Surrogate-model predictions for real and hypothetical materials (not calculations):

| formula | functional | remark | result |
|---|---|---|---|
| PbHfO3/KTa0.25Nb0.75O3 heterostructure, coherently strained to (001)-oriented PbTiO3 | an ML model of a dielectric-dependent hybrid + spin-orbit coupling | this method failed a lab check | valence band discontinuity ΔEv (positive if higher in PbHfO3) 0.90 eV |
| KTa0.5Sb0.5O3/Sr0.5Pb0.5Hf0.25Ti0.75O3 heterostructure, coherently strained to (001)-oriented GdScO3 | an ML model of a dielectric-dependent hybrid + spin-orbit coupling | this method failed a lab check | valence band discontinuity ΔEv (positive if higher in KTa0.5Sb0.5O3) -1.40 eV |
| β-Al0.75In0.25GaO3/β-Al1.25In0.5Ga0.25O3 heterostructure, coherently strained to (−201)-oriented β-AlGaO3 | an ML model of a dielectric-dependent hybrid + spin-orbit coupling | this method failed a lab check | valence band discontinuity ΔEv (positive if higher in β-Al0.75In0.25GaO3) -0.08 eV |
| Sr0.5Pb0.5TiO3/CaSnO3 on LaInO3(001) | an ML model of a dielectric-dependent hybrid + spin-orbit coupling | this method failed a lab check | valence band discontinuity ΔEv (positive if higher in Sr0.5Pb0.5TiO3) 1.57 eV |
| NaNbO3/LaScO3 heterostructure, coherently strained to (001)-oriented SrHfO3 | an ML model of a dielectric-dependent hybrid + spin-orbit coupling | this method failed a lab check | valence band discontinuity ΔEv (positive if higher in NaNbO3) 0.35 eV |
| Sr0.5Pb0.5SnO3/Ba0.5Sr0.5Hf0.75Ti0.25O3 heterostructure, coherently strained to (001)-oriented LaScO3 | an ML model of a dielectric-dependent hybrid + spin-orbit coupling | this method failed a lab check | valence band discontinuity ΔEv (positive if higher in Sr0.5Pb0.5SnO3) 0.70 eV |
| KTa0.75Nb0.25O3/Ba0.5Pb0.5HfO3 heterostructure, coherently strained to (001)-oriented K0.5Ag0.5Ta0.75Sb0.25O3 | an ML model of a dielectric-dependent hybrid + spin-orbit coupling | this method failed a lab check | valence band discontinuity ΔEv (positive if higher in KTa0.75Nb0.25O3) -0.73 eV |
| β-Al0.75In0.5Ga0.75O3/β-(Al0.75Ga0.25)2O3 heterostructure, coherently strained to (010)-oriented β-In0.25Ga1.75O3 | an ML model of a dielectric-dependent hybrid + spin-orbit coupling | this method failed a lab check | valence band discontinuity ΔEv (positive if higher in β-Al0.75In0.5Ga0.75O3) 0.15 eV |
| KTaO3/BiAl0.25Sc0.75O3 heterostructure, coherently strained to (001)-oriented PrScO3 | an ML model of a dielectric-dependent hybrid + spin-orbit coupling | this method failed a lab check | valence band discontinuity ΔEv (positive if higher in KTaO3) -0.74 eV |
| AgNbO3/K0.5Na0.5Ta0.5Nb0.5O3 heterostructure, coherently strained to (001)-oriented LSAT | an ML model of a dielectric-dependent hybrid + spin-orbit coupling | this method failed a lab check | valence band discontinuity ΔEv (positive if higher in AgNbO3) 1.14 eV |
| β-Al1.25In0.25Ga0.5O3/β-Al0.5In0.25Ga1.25O3 heterostructure, coherently strained to (001)-oriented β-Al1.5In0.25Ga0.25O3 | an ML model of a dielectric-dependent hybrid + spin-orbit coupling | this method failed a lab check | valence band discontinuity ΔEv (positive if higher in β-Al1.25In0.25Ga0.5O3) -0.29 eV |
| SrSnO3/SrTiO3 heterostructure, coherently strained to (001)-oriented SrTiO3 | an ML model of a dielectric-dependent hybrid + spin-orbit coupling | this method failed a lab check | valence band discontinuity ΔEv (positive if higher in SrSnO3) -1.03 eV |
| Sr0.5Ca0.5SnO3/Sr0.5Pb0.5SnO3 heterostructure, coherently strained to (001)-oriented SrTiO3 | an ML model of a dielectric-dependent hybrid + spin-orbit coupling | this method failed a lab check | valence band discontinuity ΔEv (positive if higher in Sr0.5Ca0.5SnO3) -1.35 eV |
| Sr0.5Ca0.5SnO3/PbZrO3 heterostructure, coherently strained to (001)-oriented GdScO3 | an ML model of a dielectric-dependent hybrid + spin-orbit coupling | this method failed a lab check | valence band discontinuity ΔEv (positive if higher in Sr0.5Ca0.5SnO3) -1.57 eV |
| Ba0.5Pb0.5Hf0.25Sn0.75O3/BaZr0.5Ti0.5O3 heterostructure, coherently strained to (001)-oriented BiLuO3 | an ML model of a dielectric-dependent hybrid + spin-orbit coupling | this method failed a lab check | valence band discontinuity ΔEv (positive if higher in Ba0.5Pb0.5Hf0.25Sn0.75O3) 0.07 eV |
| β-Ga2O3/β-Al0.5In0.5GaO3 on β-In0.5Ga1.5O3(010) | an ML model of a dielectric-dependent hybrid + spin-orbit coupling | this method failed a lab check | valence band discontinuity ΔEv (positive if higher in β-Ga2O3) -0.11 eV |
| β-Al1.25In0.25Ga0.5O3/β-(Al0.125Ga0.875)2O3 heterostructure, coherently strained to (001)-oriented β-Al0.5Ga1.5O3 | an ML model of a dielectric-dependent hybrid + spin-orbit coupling | this method failed a lab check | valence band discontinuity ΔEv (positive if higher in β-Al1.25In0.25Ga0.5O3) -0.19 eV |
| β-(Al0.125Ga0.875)2O3/β-Al0.5In0.5GaO3 heterostructure, coherently strained to (−201)-oriented β-AlGaO3 | an ML model of a dielectric-dependent hybrid + spin-orbit coupling | this method failed a lab check | valence band discontinuity ΔEv (positive if higher in β-Al0.25Ga1.75O3) -0.49 eV |
| β-(In0.25Ga0.75)2O3/β-AlIn0.5Ga0.5O3 heterostructure, coherently strained to (001)-oriented β-Al0.75In0.5Ga0.75O3 | an ML model of a dielectric-dependent hybrid + spin-orbit coupling | this method failed a lab check | valence band discontinuity ΔEv (positive if higher in β-In0.5Ga1.5O3) 0.13 eV |
| β-In2O3/β-(Al0.125Ga0.875)2O3 heterostructure, coherently strained to (010)-oriented β-Al0.5In0.25Ga1.25O3 | an ML model of a dielectric-dependent hybrid + spin-orbit coupling | this method failed a lab check | valence band discontinuity ΔEv (positive if higher in β-In2O3) 0.19 eV |
| La0.5Y0.5ScO3/KNb0.75Sb0.25O3 heterostructure, coherently strained to (001)-oriented PbTiO3 | an ML model of a dielectric-dependent hybrid + spin-orbit coupling | this method failed a lab check | valence band discontinuity ΔEv (positive if higher in La0.5Y0.5ScO3) 0.26 eV |
| KTaO3/NaTa0.25Nb0.75O3 heterostructure, coherently strained to (001)-oriented SrTiO3 | an ML model of a dielectric-dependent hybrid + spin-orbit coupling | this method failed a lab check | valence band discontinuity ΔEv (positive if higher in KTaO3) -0.09 eV |
| BaHf0.75Ti0.25O3/YInO3 heterostructure, coherently strained to (001)-oriented SrTiO3 | an ML model of a dielectric-dependent hybrid + spin-orbit coupling | this method failed a lab check | valence band discontinuity ΔEv (positive if higher in BaHf0.75Ti0.25O3) -0.34 eV |
| SrHf0.5Ti0.5O3/BaGeO3 heterostructure, coherently strained to (001)-oriented K0.5Ag0.5NbO3 | an ML model of a dielectric-dependent hybrid + spin-orbit coupling | this method failed a lab check | valence band discontinuity ΔEv (positive if higher in SrHf0.5Ti0.5O3) -0.33 eV |
| SrSnO3/YSc0.5In0.5O3 heterostructure, coherently strained to (001)-oriented BiScO3 | an ML model of a dielectric-dependent hybrid + spin-orbit coupling | this method failed a lab check | valence band discontinuity ΔEv (positive if higher in SrSnO3) -0.68 eV |
| La0.5Bi0.5Al0.5Sc0.5O3/PbTiO3 heterostructure, coherently strained to (001)-oriented KNbO3 | an ML model of a dielectric-dependent hybrid + spin-orbit coupling | this method failed a lab check | valence band discontinuity ΔEv (positive if higher in La0.5Bi0.5Al0.5Sc0.5O3) -0.47 eV |
| Ba0.5Sr0.5Zr0.75Ti0.25O3/PbZr0.5Sn0.5O3 heterostructure, coherently strained to (001)-oriented SrHf0.25Ti0.75O3 | an ML model of a dielectric-dependent hybrid + spin-orbit coupling | this method failed a lab check | valence band discontinuity ΔEv (positive if higher in Ba0.5Sr0.5Zr0.75Ti0.25O3) -0.95 eV |
| BaSnO3/BaSn0.5Ge0.5O3 heterostructure, coherently strained to (001)-oriented GdScO3 | an ML model of a dielectric-dependent hybrid + spin-orbit coupling | this method failed a lab check | valence band discontinuity ΔEv (positive if higher in BaSnO3) -0.46 eV |
| β-Al1.25In0.5Ga0.25O3/β-Al0.5Ga1.5O3 on β-Al1.5In0.5O3(001) | an ML model of a dielectric-dependent hybrid + spin-orbit coupling | this method failed a lab check | valence band discontinuity ΔEv (positive if higher in β-Al1.25In0.5Ga0.25O3) -0.15 eV |
| PbTiO3/NaTa0.75Nb0.25O3 on SrTiO3(001) | an ML model of a dielectric-dependent hybrid + spin-orbit coupling | this method failed a lab check | valence band discontinuity ΔEv (positive if higher in PbTiO3) 1.41 eV |
| β-Al1.5In0.25Ga0.25O3/β-Al1.25In0.25Ga0.5O3 heterostructure, coherently strained to (010)-oriented β-Ga2O3 | an ML model of a dielectric-dependent hybrid + spin-orbit coupling | this method failed a lab check | valence band discontinuity ΔEv (positive if higher in β-Al1.5In0.25Ga0.25O3) -0.05 eV |
| LaAlO3/LaGaO3 heterostructure, coherently strained to (001)-oriented NaSbO3 | an ML model of a dielectric-dependent hybrid + spin-orbit coupling | this method failed a lab check | valence band discontinuity ΔEv (positive if higher in LaAlO3) 0.09 eV |